Surrogate-model predictions

Sr<sub>2</sub>PdO<sub>3</sub>(001) with an As<sub>2</sub>Te<sub>3</sub>(001) overlayer was studied in ML-predicted r2SCAN+rVV10, where its work of separation equals 0.4 J/m².